Estimates for ideal, clean interfaces

| crystal | method | remark | work of separation [J/m2] |
|---|---|---|---|
| P6<sub>3</sub>/mcm Hf<sub>5</sub>Ge<sub>3</sub> (0001) deposited on P6<sub>3</sub>mc ZnS (0001)A | ML-estimated r²SCAN+rVV10 | this method failed a lab check: work of separation | 2.44 |